a-Te$_{47}$Ga$_{30}$As$_{23}$ / ML-r²SCAN+rVV10 (remark: a learned potential made the glass) / dens. 5.3 g cm⁻³
amorphous Zr46Cu47Al7 / ML-DFT (r2SCAN) (remark: a learned potential made the glass) / dens. 7.1 g cm⁻³
a-S$_{51}$Te$_{44}$Ge$_{5}$ / ML-r²SCAN+rVV10 (remark: a learned potential made the glass) / dens. 4.1 g cm⁻³
a-B$_{45}$Ti$_{31}$Al$_{13}$P$_{11}$ / ML-DFT (r2SCAN) (remark: a learned potential made the glass) / dens. 4.1 g cm⁻³
a-Ge$_{0.79}$Si$_{0.21}$O$_{2}$ / ML-r²SCAN+rVV10 (remark: a learned potential made the glass) / dens. 3.3 g cm⁻³
a-Fe$_{54}$B$_{39}$C$_{7}$ / ML-DFT (r2SCAN) (remark: a learned potential made the glass) / dens. 6.7 g cm⁻³
amorphous Sn7Y7Se86 / ML-r²SCAN+rVV10 (remark: a learned potential made the glass) / dens. 4.5 g cm⁻³
a-As$_{51}$Te$_{40}$In$_{9}$ / ML-r²SCAN+rVV10 (remark: a learned potential made the glass) / dens. 5.4 g cm⁻³
a-Se$_{64}$S$_{25}$Ge$_{11}$ / ML-r²SCAN+rVV10 (remark: a learned potential made the glass) / dens. 3.7 g cm⁻³
a-Nb$_{0.4}$Ti$_{0.3}$N$_{0.3}$ / ML-DFT (r2SCAN) (remark: a learned potential made the glass) / dens. 6.6 g cm⁻³
amorphous As12Te59Se29 / ML-r²SCAN+rVV10 (remark: a learned potential made the glass) / dens. 5.3 g cm⁻³
amorphous Hf50Ni25La18Ba7 oxide / ML-r²SCAN+rVV10 (remark: a learned potential made the glass) / dens. 7.8 g cm⁻³